| Formula | Space group | Method | Predicted band gap [eV] |
|---|---|---|---|
| Au4SiBi | Cmcm | ML-r2SCAN | 0.0 |